# ML estimates for materials that may not exist (not calculations)

Formula & Space group & Method & Birefringence at a wavelength of 589 nm \\
\hline
LaAg3S3 & R-3, No. 148 & ML-r²SCAN shifted to the HSE06 gap & 0.101 \\
Ca2InGeN & P2_1/m, No. 11 & ML-r²SCAN shifted to the HSE06 gap & 0.97 \\
Sr12NiPd3F36 & Pma2, No. 28 & ML-r²SCAN shifted to the HSE06 gap & 0.041 \\
CdGdAsO4 & C2/c, No. 15 & ML-r²SCAN shifted to the HSE06 gap & 0.101 \\
(B3P4H16)(BF4) & P1, No. 1 & ML-r²SCAN+rVV10 shifted to the HSE06 gap & 0.075 \\
ZnSb2Te4 & P-6m2, No. 187 & ML-r²SCAN+rVV10 shifted to the HSE06 gap & 0.94 \\
ScSbO3 & Pnma, No. 62 & ML-r²SCAN shifted to the HSE06 gap & 0.086 \\
Rb2ZnZr3O12 & R-3m, No. 166 & ML-r²SCAN shifted to the HSE06 gap & 0.111 \\
BiSc3O6 & Pca2_1, No. 29 & ML-r²SCAN shifted to the HSE06 gap with spin–orbit coupling & 0.062 \\
KRbSr4TaBiO10 & Pm, No. 6 & ML-r²SCAN+U shifted to the HSE06 gap & 0.042 \\
Sr2PH & P2_1/c, No. 14 & ML-r²SCAN shifted to the HSE06 gap & 0.086 \\
MnAlO3 & P-1 & ML-r²SCAN+U+rVV10 shifted to the HSE06 gap & 0.32 \\
C14H12ClYO & P-1, No. 2 & ML-r²SCAN+rVV10 shifted to the HSE06 gap & 0.31 \\
Na5AlF8 & I-4, No. 82 & ML-r²SCAN shifted to the HSE06 gap & 0.0017 \\
Nb3La(AsO4)6 & I4/mmm, No. 139 & ML-r²SCAN shifted to the HSE06 gap & 0.0233 \\
IAl(SeO4)2 & R-3, No. 148 & ML-r²SCAN shifted to the HSE06 gap with spin–orbit coupling & 0.109 \\
AlMoO4F & P2_1/c, No. 14 & ML-r²SCAN shifted to the HSE06 gap with spin–orbit coupling & 0.098 \\
CaMgGaGeN & P3m1, No. 156 & ML-r²SCAN shifted to the HSE06 gap & 0.79 \\
C8H12F8O5 & P-1, No. 2 & ML-r²SCAN+rVV10 shifted to the HSE06 gap & 0.046 \\
Y2HfWO8 & I-4, No. 82 & ML-r²SCAN shifted to the HSE06 gap & 0.069 \\
Ba3AsP & P21/c & ML-r²SCAN+rVV10 shifted to the HSE06 gap & 0.37 \\
Sr2ScAlO5 & R3, No. 146 & ML-r²SCAN shifted to the HSE06 gap & 0.028 \\
ZnFe7Si4O16 & P321, No. 150 & ML-r²SCAN+U shifted to the HSE06 gap & 0.0205 \\
Al4Se3 & Pnnm, No. 58 & an ML model of an independent-particle absorption spectrum (r²SCAN, shifted to HSE06's gap) & 0.40 \\